Formula	Symmetry	System	Functional	Remark	Result
B6O11	P-1	-	ML-HSE06	-	optical permittivity ε$_{opt}$ 2.30
CdCl$_{6}$InNa	#163	-	ML-r2SCAN+rVV10	-	hole effective mass 6.5 m_0
In$_{21}$Sn$_{7}$Se$_{72}$ glass	-	-	ML-r2SCAN+rVV10	a learned potential made the glass	tensile modulus 25.4 GPa
LaIr5 on BP(001)	-	-	ML-r2SCAN with HSE06 band edges	this method failed a lab check	Schottky barrier Φ$_{n}$ 1.18 eV
bilayer SbOsS4	-	-	ML-r2SCAN+rVV10	this method failed a lab check	energy per unit area required to separate the layers 0.358 J/m^2
silicon arsenide	#12	Se incorporated on the As sublattice (Se$_{As}$)	ML-DD-RSH-CAM	further charges may be stable	trap level E$_{t}$ − E$_{v}$ (1-/0) 1.44 eV
CuVO4	Pnc2	(112) surface	ML-r2SCAN	-	surface energy γ 0.66 J/m^2
MgO$_{6}$Ti$_{2}$Zn	#148	-	ML-r2SCAN	-	total (electronic + ionic) dielectric constant 22.2
O$_{6}$ScTaZn$_{2}$	#146	-	ML-r2SCANh	without LO-TO splitting	ω$_{max}$(Γ) 814 cm-1
interface of AlAsSb (87.5% Sb) with InGaSb (31.25% In), strained to GaAs (001)	-	-	ML-HSE06+SOC	this method failed a lab check	valence band offset of AlAs$_{0.125}$Sb$_{0.875}$ with respect to In$_{0.3125}$Ga$_{0.6875}$Sb -0.67 eV
Mg (0001) contact to 1L-MoSSe (S side down)	-	-	ML-r2SCAN+rVV10	-	work per unit area to rigidly separate the interface 0.70 J/m^2
YZn12	I4/mmm	(110) surface	ML-RPBE	-	H adsorption energy (RPBE) -0.02 eV
PbWO4	P213	-	ML-r2SCAN	-	direction-averaged phonon thermal conductivity of the isotopically pure crystal at 300 K from the Boltzmann transport equation with r2SCAN 0.77 W m⁻¹ K⁻¹
interface of GeSn (3.125% Sn) with SiGe (6.25% Ge), strained to Si$_{0.90625}$Sn$_{0.09375}$ (001)	-	-	ML-HSE06+SOC	this method failed a lab check	conduction band offset of Si$_{0.9375}$Ge$_{0.0625}$ with respect to Ge$_{0.96875}$Sn$_{0.03125}$ -0.59 eV
amorphous Si73Ti17Ca10 oxynitride with 22% N	-	-	ML-r2SCAN+rVV10	a learned potential made the glass	tensile modulus 98 GPa
As (01$\bar{1}$2) contact to 1L-GaTe	-	-	ML-r2SCAN+rVV10	-	work per unit area to rigidly separate the interface 0.28 J/m^2